These calculated values have been blurred a little, so none is exact

approximate HSE predicts that substitutional W on the Hf site next to substitutional Si on the Hf site in monoclinic HfO2 (remark: some electrons of Si_Hf–W_Hf(-3) may be the host's own) has a transition level (4−/3−) above E_v of 5.67 eV.